# Machine-learning estimates for materials that may not exist (not simulated directly)

AgPd8Si2 in Immm, #71
functional: ML-DFT (r2SCAN)
highest plasma frequency: 4.8 eV

Mn2AlRu2 in I4/mmm, #139
functional: ML-DFT (r2SCAN)
highest plasma frequency: 4.0 eV

NbTaSe in P4/nmm, #129
functional: ML-r2SCAN+rVV10
highest plasma frequency: 3.2 eV

CaLaAl4GeRh in Cmcm
functional: ML-DFT (r2SCAN)
highest plasma frequency: 4.1 eV

SnGa3In7Sr13Ba in Cmcm, #63
functional: ML-DFT (r2SCAN)
highest plasma frequency: 1.9 eV

Cu4Fe9Al13Ti6Dy2 in P3m1, #156
functional: ML-DFT (r2SCAN)
highest plasma frequency: 2.2 eV

Rh2NiSc4 in R-3m, #166
functional: ML-DFT (r2SCAN)
highest plasma frequency: 4.1 eV

In12ZnAs3 in P4/mmm, #123
functional: ML-DFT (r2SCAN)
highest plasma frequency: 6.5 eV

AuPt3Ag3Mg9La2 in P4/mmm, #123
functional: ML-DFT (r2SCAN)
highest plasma frequency: 4.9 eV

Al2CuAu4Sr in R-3m, #166
functional: ML-DFT (r2SCAN)
highest plasma frequency: 6.9 eV

LaSr2Te3 in P-3m1, #164
functional: ML-r2SCAN+rVV10
highest plasma frequency: 2.9 eV

Y4SbP2 in Cmcm, #63
functional: ML-r2SCAN+rVV10
highest plasma frequency: 2.7 eV

Dy5AuTl4 in P4/mmm
functional: ML-DFT (r2SCAN)
highest plasma frequency: 4.0 eV

Ag9Co6Zn2Ce3Ca6 in R-3m, #166
functional: ML-DFT (r2SCAN)
highest plasma frequency: 2.4 eV

F3Ag2 in I4/mmm
functional: ML-DFT (r2SCAN)
highest plasma frequency: 2.6 eV

SnAl3Nb12 in Pmmm, #47
functional: ML-DFT (r2SCAN)
highest plasma frequency: 3.4 eV

Sn3Y2Er3 in P63/mcm, #193
functional: ML-DFT (r2SCAN)
highest plasma frequency: 2.1 eV

Pt2RuNb in P4/mmm, #123
functional: ML-DFT (r2SCAN)
highest plasma frequency: 5.2 eV

SnHf4SiC2 in P-6m2, #187
functional: ML-DFT (r2SCAN)
highest plasma frequency: 5.2 eV

Al5Pd2In in Immm, #71
functional: ML-DFT (r2SCAN)
highest plasma frequency: 6.6 eV

AlAg2 in Cmmm, #65
functional: ML-DFT (r2SCAN)
highest plasma frequency: 8.0 eV

Zr4SbTe12As in I-4m2, #119
functional: ML-r2SCAN+rVV10
highest plasma frequency: 2.9 eV

AlIn2RhSc4 in R-3m, #166
functional: ML-DFT (r2SCAN)
highest plasma frequency: 3.3 eV

Au5Pt6Si in I4/m, #87
functional: ML-DFT (r2SCAN)
highest plasma frequency: 5.9 eV